| crystal | space group | method | DOS at the Fermi level [per eV per atom] |
|---|---|---|---|
| Ba6CuN2 | C2/m | ML-r2SCAN+rVV10 | 0.445 |
| Sb4P4Au10ClF | I-4, #82 | ML-r2SCAN+rVV10 | 0.189 |
| Ti3CN | I4/mcm | ML-DFT (r2SCAN) | 0.414 |
| Ba4Cu3 | I4/mmm, #139 | ML-DFT (r2SCAN) | 0.84 |
| NbZnSi | Pnma, #62 | ML-DFT (r2SCAN) | 0.394 |
| LaCaAs | P63/mmc, #194 | ML-DFT (r2SCAN) | 0.522 |
| Mg14CoSi | P1 | ML-DFT (r2SCAN) | 0.359 |
| Y2ZrInC | P4/mmm, #123 | ML-DFT (r2SCAN) | 0.410 |
| Sr2Sb5Si | I4mm, #107 | ML-DFT (r2SCAN) | 0.347 |
| CaMg6Al2Ga8 | I-4m2, #119 | ML-DFT (r2SCAN) | 0.336 |
| Ce3Rh2As2 | Pbcm, #57 | ML-DFT (r2SCAN) | 0.80 |
| PdMoCr4 | F-43m, #216 | ML-DFT (r2SCAN) | 1.00 |
| Sc2Rh4MgP3 | P-4m2, #115 | ML-DFT (r2SCAN) | 0.405 |
| Y4Ni10Ga21 | C2/m, #12 | ML-DFT (r2SCAN) | 0.300 |
| Y6Pd10PtAu | P4/mmm | ML-DFT (r2SCAN) | 0.291 |
| MgPd4Al3 | I4/mmm, #139 | ML-DFT (r2SCAN) | 0.315 |